Estimates for ideal, clean interfaces

compound	functional	remark	result
ZrPtGe(100) on a MgAu(110) substrate	ML-predicted r2SCAN+rVV10	-	separation work 2.52 J/m2
AuSn(10-10) on an Ag2ZnSnS4(001) substrate	ML-predicted r2SCAN+rVV10	this method failed a lab check: work of separation	separation work 0.87 J/m2
P4/nmm TaMoN(001) on Pnma SrRuO3(010)	ML-predicted r2SCAN+rVV10	-	separation work 1.96 J/m2
P4/mmm CoPt(101) on P4/mcc NbTe4(110)	ML-predicted r2SCAN+rVV10	-	separation work 1.59 J/m2
Fm-3m Au(100) on P-3m1 CaMg2Sb2(0001)	ML-predicted r2SCAN+rVV10	this method failed a lab check: work of separation	separation work 1.54 J/m2
TaIr3(100) on a Sr2Ge(010) substrate	ML-predicted r2SCAN+rVV10	this method failed a lab check: work of separation	separation work 3.12 J/m2
Mo(100) on a TiH2(101) substrate	ML-predicted r2SCAN+rVV10	-	separation work 3.61 J/m2
Ca3SiO(001) on a Ba2PbO4(110) substrate	ML-predicted r2SCAN+rVV10	-	separation work 1.82 J/m2
Fm-3m ErSb(100) on P42/mnm IrO2(100)	ML-predicted r2SCAN+rVV10	-	separation work 2.79 J/m2
hexagonal YSi2(10-11) on a CaWO4(001) substrate	ML-predicted r2SCAN+rVV10	this method failed a lab check: work of separation	separation work 0.54 J/m2
P4/nmm ZrSiS(001) on R-3m RbYS2(0001)	ML-predicted r2SCAN+rVV10	this method failed a lab check: work of separation	separation work 0.26 J/m2
RbDyS2(0001) on an AgInS2(101) substrate	ML-predicted r2SCAN+rVV10	-	separation work 0.34 J/m2
CaF2(111)–Zr(0001) interface	ML-predicted r2SCAN+rVV10	this method failed a lab check: a work of adhesion's change between two substrates	ideal work of separation (W_sep) 0.78 J/m2
MgCO3(10−14)–Ca(001) interface	ML-predicted r2SCAN+rVV10	this method failed a lab check: a work of adhesion's change between two substrates	ideal work of separation (W_sep) 0.66 J/m2
Ni(111) on B-ended NbB2(0001) (aluminium diboride structure)	ML-predicted r2SCAN+rVV10	this method has passed no lab check, and failed one on pairs that react	ideal work of separation (W_sep) 4.73 J/m2
In(001) on a rhombohedral Ga2O3(01-12) substrate	ML-predicted r2SCAN+rVV10	this method failed a lab check: work of separation	separation work 0.87 J/m2